Output of a DFT surrogate (not first-principles results).

compound; symmetry; case; method; remark; result
MoSSe monolayer (S side down) contacted by In(101); -; -; ML-r²SCAN+rVV10 with HSE06 band edges; this method failed a lab check; n-type barrier height 0.18 eV
ScIn4Ga3F16; R3m; -; ML-r²SCAN; -; bulk modulus B0 39.3 GPa
BeSn2Si2O7; P-421m; -; ML-r²SCAN; -; predicted energy gap 3.17 eV
monoclinic ordered Ba₂.₅Sr₂.₅In(201̄) surface; C2/m, #12; -; ML-r²SCAN; -; surface energy σ 0.35 J m-2
Sr0.5Ca0.5HfO3/Ca0.5Pb0.5SnO3 on Y0.5Bi0.5Sc0.5Lu0.5O3(001); -; -; an ML model of a dielectric-dependent hybrid + SOC; this method failed a lab check; VBO (first layer − the second layer) -1.14 eV
rhombohedral barium hexafluorostannate (BaSnF₆); R3̄, #148; Al on the Sn site; ML-HSE06; further charges may be stable; transition level ε(-1/0) measured from the VBM 1.95 eV
rhombohedral Rb₂K₂BeP₂ (rubidium potassium beryllium phosphide); R3̄m, #166; (101̄0) surface plane, from the bulk band edges; ML-HSE06; -; IP 2.18 eV
orthorhombic K₂NdCl₅ (potassium neodymium chloride); Pnma, #62; -; ML-HSE06; 4f levels left out; predicted energy gap 6.05 eV
Ta₂PtSe₆ bilayer; -; -; ML-r²SCAN+rVV10; this method failed a lab check; work of separation 0.343 J m-2
HfSe₃(001)/AlGaAs₂(100) [zincblende (110)] heterostructure; -; -; ML-r²SCAN+rVV10 with HSE06 band edges; -; VBO (film − the substrate) -0.40 eV
RuMo2S4; P-1; (001) surface, from the bulk band edges; ML-r²SCAN; -; IP 5.45 eV
trigonal GeO₂(011̄1) with a MnGa(001) overlayer, lattice match 2; -; -; ML-r²SCAN+rVV10 with HSE06 band edges; this method failed a lab check; n-type barrier height 0.92 eV